A fitted model's guesses for known or invented materials

Cs4BaLu2Te3Se5 in Pnma was studied in ML-DFT-r2SCAN, where its ion-clamped dielectric constant (r²SCAN) equals 5.6.

HgAgSBr in Pmma was studied in ML-DFT-HSE06, where its high-frequency dielectric constant equals 5.0.

Within ML-DFT-r2SCAN, magnesium orthotitanate in P2/m is found to have an ion-clamped dielectric constant (r²SCAN) of 4.0.

PrTaO4 in I41/amd was studied in ML-DFT-r2SCAN, where its high-frequency dielectric constant equals 3.6.